Properties predicted by machine learning for possibly hypothetical materials:

Compound, Space group, Case, Method, Result
MgWMo2Se6, "P-1, triclinic", -, ML-r2SCAN+rVV10, highest magnetic moment on any atom 0.60 μ_B
AgBS2, "I-42d, tetragonal", P(S) defect, "ML-r2SCAN, against HSE06's band edges", depth of the defect's deepest level from the nearer band edge 1.32 eV